All values below are estimates from a machine-learned model of what the named method would give, not calculations or measurements. Some random noise has been added.

With ML-estimated HSE06 hybrid DFT, the pairing energy (neutral defects, energy cost of separating the pair) for a pair made of vanadium in an interstitial position and hydrogen in an interstitial position in wurtzite beryllium oxide (P63mc, #186) is 1.18 eV.
For the pair binding energy (energy cost of separating the pair) for neutral pair from neutral constituents of a defect pair of a nitrogen-for-oxygen substitution and a bismuth-for-germanium substitution (N(O)–Bi(Ge)) in α-quartz germanium oxide, ML-estimated HSE06 hybrid DFT yields about 3.90 eV.
With exchange and correlation described by ML-estimated HSE06 hybrid DFT, the binding energy (positive if they attract) (between neutral defects) for Be on In's site next to Sr on In's site in bixbyite In2O3 (Ia-3) is 0.1 eV.
Q: What is the ML-estimated HSE06 hybrid DFT pairing energy for neutral pair from neutral constituents (positive means attraction) for the F_i-Ti_i complex in rutile GeO2 (#136)? A: 4.70 eV.
ML-estimated HSE06 hybrid DFT puts the association energy (neutral pair from neutral constituents, positive = bound) for Zr on Ge's site next to interstitial S in rutile GeO2 (P42/mnm) at 1.10 eV.
At the ML-estimated HSE06 hybrid DFT level, the binding energy E$_b$ (neutral pair from neutral constituents, energy cost of separating the pair) for the complex formed by substitutional Cl on the O site and substitutional Mn on the N site in sinoite (Si$_2$N$_2$O) is about 4.2 eV.
Based on ML-estimated HSE06 hybrid DFT, the complex binding energy for neutral defects (positive if bound) for a vanadium-for-Si substitution adjacent to a Zr-for-Si substitution in zircon-type hafnium orthosilicate is estimated at about 0.0 eV.
Here the binding energy (neutral defects, positive = bound) for the yttrium-titanium pair (Y_Sc–Ti_i) in C-type Sc2O3 is given by ML-estimated HSE06 hybrid DFT as about 0.8 eV.
If ML-estimated HSE06 hybrid DFT is used for Be on Ti's site next to interstitial Au in rutile TiO2 (P42/mnm), the resulting complex binding energy for neutral pair from neutral constituents (positive = bound) is 2.65 eV.
As for the Va_O–B_Ga complex in monoclinic InGaZnO4 (P2/m, ordered alloy phase), the binding energy (positive if they attract) (between neutral defects) with ML-estimated HSE06 hybrid DFT comes out at 0.6 eV.
Estimated binding energy Eb (neutral defects, energy cost of separating the pair) for the Li–Cl complex (Li(Ga)–Cl(N)) in wurtzite GaN (ML-estimated HSE06 hybrid DFT): 4.9 eV.
The ML-estimated HSE06 hybrid DFT result for the association energy for neutral pair from neutral constituents (isolated defects minus complex) of an interstitial hydrogen atom adjacent to an interstitial copper atom (H_i–Cu_i) in rutile TiO2 is 0.5 eV.
With the ML-estimated HSE06 hybrid DFT functional, the pair binding energy (energy cost of separating the pair) for neutral defects for a vanadium atom occupying a cerium lattice site adjacent to a copper atom occupying a cerium lattice site in ceria (CeO₂) works out to about 2.9 eV.
The entry for the Na_i-Ni_i complex in c-boron nitride records the ML-estimated HSE06 hybrid DFT binding energy (neutral pair from neutral constituents, energy released on pairing) as about 3.7 eV.
For reference, the ML-estimated HSE06 hybrid DFT binding energy (neutral defects, energy released on pairing) for a H substitutional on F complexed with a P substitutional on F in cubic CaF₂ is 1.5 eV.
The ML-estimated HSE06 hybrid DFT prediction for the pair binding energy (neutral pair from neutral constituents, energy cost of separating the pair) of the (N_O–Ru_i) defect complex in tetragonal TiSrO3 (I4/mcm) is 3.4 eV.
